Estimated by a model fitted to DFT

Compound	Method	Remark	Work of separation [J/m2]
P63/mmc Cd(0001) on Pnnm In4Te3(010)	ML-estimated r²SCAN+rVV10	this method failed a lab check: work of separation	0.3
NdRhO3(100)/Th3P4(110)	ML-estimated r²SCAN+rVV10	-	2.8